{"compound": "RaGdLiSe3", "space_group": "Cmcm", "method": "ML-r2SCAN+rVV10", "estimated electronic band gap [eV]": 2.09}
{"compound": "BMgNi2", "space_group": "Pnma", "system": "(121) face", "method": "ML-r²SCAN", "specific surface energy [J m-2]": 1.91}
{"compound": "NReTa", "space_group": "Pc", "method": "ML-r²SCAN", "direction-averaged coefficient of linear thermal expansion (CLTE) at 300 K [×10⁻⁶ K⁻¹]": 4.7}
{"compound": "a-Te0.68As0.14Ga0.11Se0.07", "method": "ML-HSE06", "remark": "a learned potential made the glass", "estimated E_gap (excl. tail states) [eV]": 1.29}
{"compound": "Dy2Ga4Ti", "space_group": "Immm", "system": "(013) face", "method": "ML-RPBE", "E_ads(H) from RPBE [eV]": -0.45}
{"compound": "amorphous Al oxynitride with 64% N", "method": "ML-r2SCAN+rVV10", "remark": "a learned potential made the glass", "material density [g cm⁻³]": 3.08}
{"compound": "CsKSc2In3Cl11", "space_group": "P-3m1", "method": "ML-r2SCAN+rVV10", "conduction-band effective mass [m₀]": 5.1}
{"compound": "GaLuNi", "space_group": "Pnma", "system": "(112) face", "method": "ML-r²SCAN", "workfunction [eV]": 3.82}
{"compound": "NbIr/GaN(10-10) Schottky contact", "method": "ML-r²SCAN", "specific interface energy γi [J m-2]": 1.43}
{"compound": "amorphous As58Sb42", "method": "ML-r2SCAN+D3", "remark": "a learned potential made the glass", "estimated E_gap (excl. tail states) [eV]": 1.12}
{"compound": "I41md TaP(001) on P6/mmm TaB2(0001)", "method": "ML-r2SCAN+rVV10", "remark": "this method failed a lab check", "W_sep [J m-2]": 5.99}
{"compound": "Zr2RhIr", "space_group": "Pmn21", "method": "ML-r²SCAN", "K0 [GPa]": 175}
{"compound": "WAuGe", "space_group": "C222", "system": "(010) surface", "method": "ML-r²SCAN", "workfunction [eV]": 4.73}
{"compound": "AsHgPSr2", "space_group": "Cmc2_1", "method": "ML-r2SCAN+rVV10", "conduction-band effective mass [m₀]": 0.122}
{"compound": "MgO6PdPt2", "space_group": "Cmmm", "system": "oxygen-site arsenic (As_O)", "method": "ML-r2SCAN with HSE06 band edges", "remark": "further charges may be stable", "(0/+) donor level above the valence band [eV]": 0.71}
{"compound": "Br2H16S2Sb8Se", "space_group": "C2/c", "method": "ML-r2SCAN+rVV10", "heat of formation [eV/atom]": -0.10}
{"compound": "Be6Cu2Pd", "space_group": "I4_1/amd", "system": "Pd/Be site exchange, charge: 0", "method": "ML-r²SCAN", "total energy change on exchanging the positions of two nearby atoms [eV]": 1.12}
{"compound": "RuZn3 on H-terminated diamond(001)", "method": "ML-r²SCAN", "specific interface energy γi [J m-2]": 1.22}
{"compound": "As4BaCa3Ti", "space_group": "P-43n", "method": "ML-r2SCANh", "remark": "without LO-TO splitting", "maximum zone-center phonon frequency (no LO-TO splitting) [1/cm]": 317}
{"compound": "AgPt8Y3", "space_group": "P6_3/mmc", "method": "ML-r²SCAN", "estimated electronic band gap [eV]": 0.00}
{"compound": "a-Zn0.47Zr0.3Ga0.23Ox", "method": "ML-r2SCAN+rVV10", "remark": "a learned potential made the glass", "tensile modulus [GPa]": 107}
{"compound": "HgCdS (Hg content 62.5%)/AlAsSb (Sb content 87.5%) heterojunction on a (110) InP substrate", "method": "ML-HSE06 + spin-orbit coupling", "remark": "this method failed a lab check", "barrier height for electrons going from Hg0.625Cd0.375S to AlAs0.125Sb0.875 [eV]": 1.24}
{"compound": "BrCl6S", "space_group": "P312", "method": "ML-r²SCAN", "K0 [GPa]": 8.0}
{"compound": "Zr3Ga2 on Ge(110)", "method": "ML-r²SCAN", "specific interface energy γi [J m-2]": -0.18}
{"compound": "Mg6O8Sn", "space_group": "Fm-3m", "system": "oxygen interstitial (O_i)", "method": "ML-HSE06", "remark": "further charges may be stable", "(-/0) acceptor level above the valence band [eV]": 4.14}
{"compound": "In0.1875Al0.1875Ga0.625N/InGaN (In content 37.5%) heterojunction on a (10−10) GaN substrate", "method": "ML-HSE06 + spin-orbit coupling", "remark": "this method failed a lab check", "barrier height for electrons going from In0.1875Al0.1875Ga0.625N to In0.375Ga0.625N [eV]": -0.60}
{"compound": "Cs2Se4SnZn", "space_group": "P2_1", "method": "ML-r2SCAN+rVV10", "heat of formation [eV/atom]": -1.02}
{"compound": "Ag(111) on top of Zr-terminated orthorhombic perovskite-structured CaZrO3(010)", "method": "ML-r2SCAN+rVV10 with HSE06 band edges", "n-type Schottky barrier height [eV]": 2.34}
{"compound": "Ga3Mn2Mo3", "space_group": "Immm", "method": "ML-r²SCAN", "unscreened plasma frequency [eV]": 2.79}
{"compound": "Ni2Rh3Y", "space_group": "P6/mmm", "method": "ML-r²SCAN", "shear modulus [GPa]": 83}
{"compound": "Im-3m Fe(111) on Pnnm OsAs2(010)", "method": "ML-r2SCAN+rVV10", "remark": "this method failed a lab check", "W_sep [J m-2]": 2.81}
{"compound": "Co2Hf2Ni", "space_group": "I-4m2", "method": "ML-r²SCAN", "direction-averaged coefficient of linear thermal expansion (CLTE) at 300 K [×10⁻⁶ K⁻¹]": 8.8}